ML-r2SCAN+rVV10 gives CoSi(110) with an Al(001) overlayer (remark: this method failed a lab check) a work of separation (WoS) of 2.39 J/m^2. ML-r2SCAN+rVV10 predicts that MoSi-terminated Mo$_{3}$Si(001) with a Ni(111) overlayer (remark: this method failed a lab check) has a work of separation (WoS) of 4.28 J/m^2. ML-r2SCAN+rVV10 gives Ca-terminated CaSnO$_{3}$(010) with a TiAl(101) overlayer (remark: this method failed a lab check) a work of separation (WoS) of 1.44 J/m^2. ML-r2SCAN+rVV10 gives CaTiO$_{3}$(001) with an Al$_{3}$Sc(111) overlayer (remark: this method failed a lab check) a work of separation (WoS) of 1.37 J/m^2. ML-r2SCAN+rVV10 predicts that MgO(001) with a Pt(111) overlayer (remark: this method failed a lab check) has a work of separation (WoS) of 0.99 J/m^2. ML-r2SCAN+rVV10 gives β-gallia-structured Al$_{2}$O$_{3}$(100) with a Rh(111) overlayer (remark: this method failed a lab check) a work of separation (WoS) of 0.78 J/m^2. ML-r2SCAN+rVV10 gives Li$_{3}$PO$_{4}$(010) with a CuZn(110) overlayer (remark: this method failed a lab check) a work of separation (WoS) of 0.48 J/m^2. ML-r2SCAN+rVV10 predicts that LiTaO$_{3}$(10$\bar{1}$0) with a NiAl(110) overlayer (remark: this method failed a lab check) has a work of separation (WoS) of 1.04 J/m^2. ML-r2SCAN+rVV10 gives ZrO2-terminated BaZrO$_{3}$(001) with a La(001) overlayer (remark: this method failed a lab check) a work of separation (WoS) of 1.60 J/m^2. ML-r2SCAN+rVV10 gives Pt-terminated PtCoO$_{2}$(0001) with an Al$_{3}$Sc(111) overlayer (remark: this method failed a lab check) a work of separation (WoS) of 5.70 J/m^2. ML-r2SCAN+rVV10 predicts that CuAu(101) on LiAlO2(100) (γ-LiAlO2 structure) (remark: this method failed a lab check) has a work of separation (WoS) of 0.55 J/m^2. ML-r2SCAN+rVV10 predicts that CaCO$_{3}$(10$\bar{1}$4) with a TiN(001) overlayer (remark: this method failed a lab check) has a work of separation (WoS) of 0.71 J/m^2. ML-r2SCAN+rVV10 predicts that Mo-terminated Mo$_{3}$Si(001) with a Pb(001) overlayer (remark: this method failed a lab check) has a work of separation (WoS) of 1.96 J/m^2. ML-r2SCAN+rVV10 gives Ni$_{2}$B(101) with a Zr(0001) overlayer (remark: this method failed a lab check) a work of separation (WoS) of 4.80 J/m^2. ML-r2SCAN+rVV10 gives TaC(001) with a CuPd(110) overlayer (remark: this method failed a lab check) a work of separation (WoS) of 2.87 J/m^2. ML-r2SCAN+rVV10 predicts that BaF$_{2}$(111) with a TiN(001) overlayer (remark: this method failed a lab check) has a work of separation (WoS) of 0.57 J/m^2. ML-r2SCAN+rVV10 predicts that Pd$_{2}$Si(0001) with a Cu$_{3}$Au(111) overlayer (remark: this method failed a lab check) has a work of separation (WoS) of 2.76 J/m^2. ML-r2SCAN+rVV10 gives NbSi$_{2}$(0001) with a Cu$_{3}$Au(111) overlayer (remark: this method failed a lab check) a work of separation (WoS) of 3.17 J/m^2. ML-r2SCAN+rVV10 predicts that baddeleyite-structured ZrO$_{2}$($\bar{1}$11) with a Sn(100) overlayer (remark: this method failed a lab check) has a work of separation (WoS) of 0.57 J/m^2. ML-r2SCAN+rVV10 predicts that MgGa$_{2}$O$_{4}$(001) with an In(101) overlayer (remark: this method failed a lab check) has a work of separation (WoS) of 0.51 J/m^2. ML-r2SCAN+rVV10 predicts that KCl(001) with a Pt(111) overlayer (remark: this method failed a lab check) has a work of separation (WoS) of 0.50 J/m^2. ML-r2SCAN+rVV10 gives Al-terminated V$_{2}$AlC(0001) with a Ti(0001) overlayer (remark: this method failed a lab check) a work of separation (WoS) of 4.05 J/m^2. ML-r2SCAN+rVV10 gives Pd(001) on YOF(0001) (rhombohedral oxyfluoride structure) (remark: this method failed a lab check) a work of separation (WoS) of 0.61 J/m^2. ML-r2SCAN+rVV10 gives ScN(001) with a V(110) overlayer (remark: this method failed a lab check) a work of separation (WoS) of 2.42 J/m^2. ML-r2SCAN+rVV10 predicts that Pt$_{2}$Si(101) with a Sn(100) overlayer (remark: this method failed a lab check) has a work of separation (WoS) of 1.93 J/m^2. ML-r2SCAN+rVV10 predicts that Ta$_{2}$O$_{5}$(111) with an AgMg(110) overlayer (remark: this method failed a lab check) has a work of separation (WoS) of 1.08 J/m^2. ML-r2SCAN+rVV10 gives B$_{2}$O$_{3}$(01$\bar{1}$1) with an Ag(111) overlayer (remark: this method failed a lab check) a work of separation (WoS) of 0.32 J/m^2. ML-r2SCAN+rVV10 predicts that CoAl(110) on B-ended HfB2(0001) (aluminium diboride structure) (remark: this method failed a lab check) has a work of separation (WoS) of 4.61 J/m^2. ML-r2SCAN+rVV10 gives YOF(0001) with a Ni(111) overlayer (remark: this method failed a lab check) a work of separation (WoS) of 0.55 J/m^2. ML-r2SCAN+rVV10 gives CaCO$_{3}$(10$\bar{1}$4) with a Fe(110) overlayer (remark: this method failed a lab check) a work of separation (WoS) of 0.80 J/m^2. ML-r2SCAN+rVV10 gives NaTaO$_{3}$(001) with a Co(0001) overlayer (remark: this method failed a lab check) a work of separation (WoS) of 1.19 J/m^2. ML-r2SCAN+rVV10 gives anatase-structured TiO$_{2}$(101) with an Al$_{3}$Sc(111) overlayer (remark: this method failed a lab check) a work of separation (WoS) of 1.18 J/m^2.